Learned estimates of DFT results for known or invented materials (not first-principles results):

When La2ZnSn2 in #127 is calculated with ML-r²SCAN, the predicted band gap is 0.0 eV.

When paired As-on-Zn and Zn-on-As antisites in Zn2AsPO7 in #8 (charge: 0) is calculated with ML-r²SCAN, the formation energy of a pair of neighbouring anti-site defects is 3.1 eV.

We ran an ML model of a dielectric-dependent hybrid+SOC on BiGaO3/lanthanum aluminate (substrate: LSAT(001)) (remark: this method failed a lab check) and found that its conduction band offset ΔEc (positive if lower in BiGaO3) is 1.2 eV.

When BaLaPtCu in #160 is calculated with ML-r²SCAN, the intraband plasma frequency is 2.8 eV.

We ran ML-r2SCAN+rVV10 on LaGe6Te8 in #148 and found that its formation energy from the elements is -0.3 eV/atom.

When the (01-1) Ga13As5O32 surface in #2 is calculated with ML-r²SCAN, the specific surface energy is 1.0 J m-2.

We ran ML-GGA-PBEsol on Ca7CuAg11Sn2 in R3 and found that its bulk elastic modulus is 58 GPa.

When amorphous Ba-doped La2O3 (4 cation % Ba) is calculated with ML-r2SCAN+rVV10 (remark: a learned potential made the glass), the density ρ is 6.1 g/cm3.

We ran ML-r²SCAN on Al2Mn12Cu7 in #174 and found that its shear modulus μ is 53 GPa.

We ran ML-r2SCAN+rVV10 on the (20-1) Rb3InSe3 surface in #12 and found that its specific surface energy is 0.2 J m-2.

We ran ML-r²SCAN on Mo2Sb2O11 in #155 and found that its high-frequency dielectric constant ε∞ (r2SCAN) is 3.4.

We ran ML-r2SCAN with hybrid band edges on a-Lu2Zn2O5/4H-SiC (remark: a learned potential made the glass; this method failed a lab check) and found that its conduction-band offset ΔEc (Lu2Zn2O5 relative to 4H-SiC) is -0.9 eV.